Estimates from a network trained on simulations for known or invented materials (not simulated directly):

Compound; Symmetry; System; Method; Remark; Result
TcRhSi2; Fm-3m; -; ML-r2SCAN; -; heat of formation -0.60 eV atom⁻¹
non-crystalline As27Te24Se49; -; -; an ML model of a learned potential; -; mass density (ρ) 4.68 g/cm^3
amorphous Zr47Hf41Si12 oxide; -; -; ML-r²SCAN+rVV10; a learned potential made the glass; formation energy per atom -3.60 eV atom⁻¹
CaSn0.5Ti0.5O3/LaAlO3 on a (001) NdGaO3 substrate; -; -; an ML model of a dielectric-dependent hybrid+SOC; this method failed a lab check; conduction band offset (second layer relative to the first layer) 0.51 eV
Pnma ThS2(001)/R-3m Bi2Te3(0001); -; -; ML-r²SCAN+rVV10 with HSE06 band edges; -; valence band offset (film relative to the substrate) 0.17 eV
amorphous Fe67Al33 oxynitride with 40% N; -; -; ML-r2SCAN; a learned potential made the glass; static k value 14.2
TiPt6Al; P4/mmm; (112) face; ML-r2SCAN; -; E_vac − E_F 5.22 eV
Sr3(PO4)2; R-3m; -; ML-r2SCAN; without LO-TO splitting; highest optical phonon frequency at Γ 1071 cm^-1
Rb2YPuO6; Fm-3m; -; ML-r²SCAN+U; -; average electron effective mass 16.8 mₑ
W3Pt on amorphous Al2O3; -; -; ML-r2SCAN; a learned potential made the glass; unrelaxed work of separation 2.27 J/m2
ScCu2Zn2Ga2; C2/m; -; ML-r2SCAN; -; plasma energy 5.34 eV
TiReAl2; Fm-3m; (110) face; ML-RPBE; -; ΔE_N (RPBE) -1.39 eV